# Learned estimates of DFT results for known or invented materials

We ran ML-r2SCAN+rVV10 with HSE06 band edges on an arsenic monovacancy (VAs) in GaSi₂AsTe₆ (R3, No. 146) (remark: further charges may be stable) and found that its acceptor ionization energy (-1/0) is 0.12 eV. We ran ML-r2SCAN with HSE06 band edges on an aluminum substitutional on copper (AlCu) in NaCuSi₃S₇ (P3₁, No. 144) (remark: further charges may be stable) and found that its acceptor ionization energy (-1/0) is 2.70 eV. When Al on Sn's site in Mg2SnSiAs4 (I-4) is calculated with ML-HSE06 hybrid DFT (remark: further charges may be stable), the acceptor ionization energy (-1/0) is 0.05 eV. When N on O's site in TlSrAsO4 (Pmn21) is calculated with ML-HSE06 hybrid DFT (remark: further charges may be stable), the acceptor ionization energy (-1/0) is 1.76 eV.